{"formula": "RhRuSrSb2", "sg": "I-4m2", "xc": "ML-r2SCAN", "plasma energy ħω_p [eV]": 3.44}